Neural-network predictions

* rhombohedral MgGa<sub>2</sub>O<sub>2</sub>S<sub>2</sub> (No. 166): ML-r2SCAN+rVV10, without spin-orbit coupling, over all directions mean electron effective mass 0.3 electron masses